A fitted model's guesses for possibly hypothetical materials (not calculations):

[ML-r2SCAN+rVV10 and r2SCAN] rhombohedral CaLi2SnS4 (R-3m, #166): Fröhlich polaron coupling constant for holes = 2.36
[ML-DFT-r2SCAN] orthorhombic Al2PbO4 (Ama2, #40): Fröhlich polaron coupling constant for holes = 7.2
[ML-DFT-r2SCAN] CaGaON (Pca21): Fröhlich polaron coupling constant for holes = 2.96
[ML-r2SCAN+rVV10 and r2SCAN] monoclinic CdHgCl4 (P2_1/c, #14): Fröhlich polaron coupling constant for holes = 6.4
[ML-DFT-r2SCAN] monoclinic C5H10Br2O2 (P2_1/c, #14): Fröhlich polaron coupling constant for holes = 6.3
[ML-DFT-r2SCAN] tetragonal Be2TeS (P-4m2, #115): Fröhlich polaron coupling constant for holes = 0.41
[ML-DFT-r2SCAN] hexagonal LuCuS2 (P6_3/mmc, #194): Fröhlich polaron coupling constant for holes = 1.20
[ML-DFT-r2SCAN] Cs2CO3 (P21/c): Fröhlich polaron coupling constant for holes = 21.7
[ML-r2SCAN+rVV10 and r2SCAN] hexagonal K6MgS4 (P6_3mc, #186): Fröhlich polaron coupling constant for holes = 5.9
[ML-r2SCAN+rVV10 and r2SCAN] orthorhombic CaLa2Te4 (Imma, #74): Fröhlich polaron coupling constant for holes = 1.53
[ML-DFT-r2SCAN] Zn3InGaO6 (R3m): Fröhlich polaron coupling constant for holes = 3.8
[ML-r2SCAN+rVV10 and r2SCAN] trigonal Tl4Si4Sb2Pb2Se15 (P-3m1, #164): Fröhlich polaron coupling constant for holes = 2.12
[ML-r2SCAN+U+rVV10 and r2SCAN+U] C4H14N2O10Nb2Mn2 (P-1): Fröhlich polaron coupling constant for holes = 8.2
[ML-r2SCAN+rVV10 and r2SCAN] Ag2MgSiTeS3 (Ibam): Fröhlich polaron coupling constant for holes = 1.07
[ML-DFT-r2SCAN] orthorhombic Cs3In18As17P2 (Pmn2_1, #31): Fröhlich polaron coupling constant for holes = 0.59
[ML-DFT-r2SCAN] BaAl(BiO3)F2 (P-62c): Fröhlich polaron coupling constant for holes = 7.5
[ML-DFT-r2SCAN] orthorhombic Sr3Mg2Be3Pt2S12 (C222_1, #20): Fröhlich polaron coupling constant for holes = 2.12
[ML-DFT-r2SCAN] orthorhombic KSr4(LaO3)3 (Ama2, #40): Fröhlich polaron coupling constant for holes = 6.5
[ML-r2SCAN+rVV10 and r2SCAN] AgLaAl4Te8 (C2): Fröhlich polaron coupling constant for holes = 0.88
[ML-DFT-r2SCAN] CaSb (C2): Fröhlich polaron coupling constant for holes = 0.52
[ML-DFT-r2SCAN] trigonal CaScSe2F (P31m, #157): Fröhlich polaron coupling constant for holes = 1.68
[ML-DFT-r2SCAN] monoclinic Ag2Ga2Te3S (C2, #5): Fröhlich polaron coupling constant for holes = 0.38
[ML-r2SCAN+rVV10 and r2SCAN] trigonal Cd2Al2Se3S2 (P-3m1, #164): Fröhlich polaron coupling constant for holes = 2.05
[ML-DFT-r2SCAN] Mn2WO5 (C2): Fröhlich polaron coupling constant for holes = 4.2
[ML-r2SCAN+rVV10 and r2SCAN] triclinic K3OCl (P-1, #2): Fröhlich polaron coupling constant for holes = 12.2
[ML-DFT-r2SCAN] Fr2Cs2CdHgF8 (I4/mmm): Fröhlich polaron coupling constant for holes = 8.9
[ML-r2SCAN+rVV10 and r2SCAN] triclinic C18H20N4NiO6 (P-1, #2): Fröhlich polaron coupling constant for holes = 4.4
[ML-r2SCAN+U] tetragonal BaNiPtO6 (I4_1md, #109): Fröhlich polaron coupling constant for holes = 2.28
[ML-r2SCAN+rVV10 and r2SCAN] tetragonal CuAlGeSe4 (I-4, #82): Fröhlich polaron coupling constant for holes = 0.44
[ML-DFT-r2SCAN] NaPuWO4(SO4) (I-4): Fröhlich polaron coupling constant for holes = 12.1
[ML-r2SCAN+rVV10 and r2SCAN] trigonal HfP2O6F2 (P-3m1, #164): Fröhlich polaron coupling constant for holes = 5.1
[ML-DFT-r2SCAN] cubic TiIrSb (F-43m, #216): Fröhlich polaron coupling constant for holes = 0.41